# Values estimated by a neural network for materials that may not exist (not first-principles results)

| formula | symmetry | system | method | result |
|---|---|---|---|---|
| MnAu6Sn | P4/mmm | - | ML-DFT-r2SCAN | maximum plasma energy ħω_p 6.05 eV |
| CeSrP2 | P2_1/c | - | ML-DFT-r2SCAN | average volume per atom 26.6 Å^3/atom |
| Ba2Ca2P2Se | I4/mmm | at 300 kelvin | ML-r2SCAN+rVV10 | median group speed of heat-conducting phonon modes 2.46 km/s |
| Ba5As4 | Pnma | - | ML-DFT-r2SCAN | r2SCAN-calculated gap in the absence of spin-orbit effects 1.04 eV |